Compound, Functional, Remark, Work per unit area to separate the interface into two free surfaces [J/m^2]
cubic AlAs(110)/orthorhombic Cu2HgSiS4(010) interface, ML-r2SCAN+rVV10, this method failed a lab check, 0.61
Fm-3m Li2O(111) on F-43m BP(110), ML-r2SCAN+rVV10, this method failed a lab check, 0.35
P63/mmc NiAs(10-10) on F-43m BeSe(110), ML-r2SCAN+rVV10, this method failed a lab check, 0.33
tetragonal Hf3Si2(100)/cubic MgSe(100) interface, ML-r2SCAN+rVV10, this method failed a lab check, 1.42
Pnma CaTiO3(001) on I41/a BaMoO4(001), ML-r2SCAN+rVV10, this method failed a lab check, 1.09
Cmcm ZrSi2(010) on R3m BaTiO3(11-20), ML-r2SCAN+rVV10, this method failed a lab check, 1.93
P42/nmc HfO2(101) on Fm-3m CaF2(111), ML-r2SCAN+rVV10, this method failed a lab check, 1.46
Fm-3m CdO(100) on P63/mmc Mg(0001), ML-r2SCAN+rVV10, this method failed a lab check, 1.99
tetragonal NbPd3(001)/tetragonal GeS2(100) interface, ML-r2SCAN+rVV10, this method failed a lab check, 3.18
F-43m GaP(100) on F-43m GaP(110), ML-r2SCAN+rVV10, this method failed a lab check, 1.64
hexagonal Ti2InN(0001)/hexagonal BN(0001) interface, ML-r2SCAN+rVV10, this method failed a lab check, 0.89
"F-43m CuCl(110) on Immm LiC(011), fit 2", ML-r2SCAN+rVV10, this method failed a lab check, 0.54
orthorhombic Y4C5(110)/hexagonal MoN(11-20) interface, ML-r2SCAN+rVV10, this method failed a lab check, 2.71
cubic Na(110)/orthorhombic Te2SO7(110) interface, ML-r2SCAN+rVV10, this method failed a lab check, 2.10
I-42d CuBS2(103) on C2/c Nb2O5(100), ML-r2SCAN+rVV10, this method failed a lab check, 0.67
cubic Au(111)/hexagonal Be(0001) interface, ML-r2SCAN+rVV10, this method failed a lab check, 2.65